lithium zinc arsenide (LiZnAs) (#129), (101) facet by ML-r2SCAN+rVV10 => surface energy 0.59 J/m²
yttrium selenite (Y2(SeO3)3) (#126) by ML-r²SCAN => mean electron effective mass 1.79 electron masses
GeC (P63mc), neutral Ge vacancy, Ge-rich by ML-r²SCAN => formation energy 5.59 eV
sodium carbide (NaC) (#15) by ML-r²SCAN => static dielectric constant 6.40
Mn3PdN (Pm-3m) by ML-r2SCAN, quasi-harmonic to first order => mean linear thermal expansion at 300 K by r2SCAN 11.4 10⁻⁶/K
amorphous SiO2/HfO2 gate stack with 75% Gd–25% Hg oxide dipole layer by ML-r²SCAN (remark: a learned potential made the glass; this method failed a lab check; the HfO2 is largely crystalline) => threshold shift -0.687 V
Tb2Ge2O7 (C2/m), Tb and Ge on each other's sites, charge: 0 by ML-r²SCAN => energy to exchange two nearby atoms 3.38 eV
LaRu2/BeTe (001) contact by ML-r²SCAN => interface energy -1.05 J/m²
zinc platinum fluoride ZnPtF6 (#148), V(Zn)[0] center, Zn-rich limit by ML-r²SCAN => formation energy 7.43 eV
chromium indium rhodium oxide Cr8In3RhO24 (#4), (20-1) facet by ML-r²SCAN => ionization potential 6.20 eV
Ti in Ni at 650 K by ML-r²SCAN => free energy of segregation to grain boundaries -0.39 eV
Al2In2Si3Pt3 (#62) by ML-r²SCAN => predicted band gap 0.00 eV
Zr2Cr7NiPd14 (R32) by ML-r²SCAN => bulk modulus 155 GPa
Al (111) on a Ti-ended Ti2SnC (0001) substrate by ML-r2SCAN+rVV10 (remark: this method failed a lab check) => work of separation 3.79 J/m²
Zr (0001) on a BaO-ended BaTiO3 (001) substrate by ML-r2SCAN+rVV10 with HSE06 band edges => electron barrier 0.06 eV
AlSb/In0.625Al0.25Ga0.125P on GaAs(001) by ML-HSE06 with spin–orbit coupling (remark: this method failed a lab check) => electron barrier from the first layer into the second 0.27 eV
copper cadmium vanadium oxide CuCdVO4 (#63) by ML-HSE => electronic permittivity 4.82
AgCuS (010) (Cmcm) on Ag2SeO4 (011) (Fddd) by ML-r2SCAN+rVV10 with HSE06 band edges => valence offset (film less substrate) 1.27 eV
Fe (110) on a NiSi2 (111) substrate by ML-r2SCAN+rVV10 (remark: this method failed a lab check) => work of separation 3.59 J/m²
amorphous SiO2/HfO2 gate stack with 75% Nb–25% Pb oxide dipole layer by ML-r²SCAN (remark: a learned potential made the glass; this method failed a lab check; the HfO2 is largely crystalline) => threshold shift -0.364 V
intermetallic Co7Pd (#225) by ML-GGA-PBEsol => resistivity at 300 K 3.50 μΩ cm
In0.1875Al0.625Ga0.1875As/Hg0.0625Zn0.9375Se on GaAs(001) by ML-HSE06 with spin–orbit coupling (remark: this method failed a lab check) => electron barrier from the first layer into the second -0.39 eV
radium calcium vanadium oxide RaCaV2O6 (#26) by ML-r2SCAN+U => shear modulus 75 GPa
intermetallic Li5InGa6 (#1) by ML-r²SCAN => predicted band gap 0.00 eV